1. BeCs2HfS4 (Fddd): ML-r2SCAN+rVV10 average phonon frequency 202 cm-1
2. Cs3SbTe3 (P213): ML-r2SCAN+rVV10 average phonon frequency 70.4 cm-1
3. SiSn2Ti3 (R3m): ML-r2SCAN meta-GGA average phonon frequency 202 cm-1
4. F12V2Zn (P-1): ML-r2SCAN+rVV10 average phonon frequency 329 cm-1